Surrogate-model predictions

* α-Ga(111)/cubic antiperovskite K3AuO(110): ML-estimated r2SCAN+rVV10 (remark: this method failed a lab check: work of separation) work of separation 1.04 J/m²
* tetragonal Hf2Ge(101)/fcc Au(100): ML-estimated r2SCAN+rVV10 work of separation 3.3 J/m²
* tetragonal Pd4Se(100)/tetragonal Ca3BN3(110): ML-estimated r2SCAN+rVV10 (remark: this method failed a lab check: work of separation) work of separation 1.97 J/m²
* Ag(111)–rock salt-type LiCl(001) interface: ML-estimated r2SCAN+rVV10 (remark: this method failed a lab check: a work of adhesion's change between two substrates) work of separation 0.37 J/m²
* D03 Fe3Si(110)/cubic RbCl(110): ML-estimated r2SCAN+rVV10 (remark: this method failed a lab check: work of separation) work of separation 0.41 J/m²
* hexagonal NiSb(10-11)/cubic FeS2(100): ML-estimated r2SCAN+rVV10 (remark: this method failed a lab check: work of separation) work of separation 1.54 J/m²
* tetragonal Ta3B2(100)/hexagonal AlN(10-10): ML-estimated r2SCAN+rVV10 (remark: this method failed a lab check: work of separation) work of separation 2.51 J/m²
* FeB-type ZrGe(001)/trigonal CaMg2Sb2(0001): ML-estimated r2SCAN+rVV10 (remark: this method failed a lab check: work of separation) work of separation 1.25 J/m²
* hexagonal Ta2GaC(0001)/hexagonal BeO(0001)A: ML-estimated r2SCAN+rVV10 (remark: this method failed a lab check: work of separation) work of separation 3.15 J/m²
* cubic ZrMo2(110)/fluorite-type NiSi2(110): ML-estimated r2SCAN+rVV10 work of separation 4 J/m²
* Na(110)–FeB-type ZrSi(210) interface: ML-estimated r2SCAN+rVV10 (remark: this method has passed no lab check, and failed one on pairs that react) work of separation 1.06 J/m²
* P42/mnm MgH2(101) on Cmc21 Bi2SiO5(100): ML-estimated r2SCAN+rVV10 work of separation 1.66 J/m²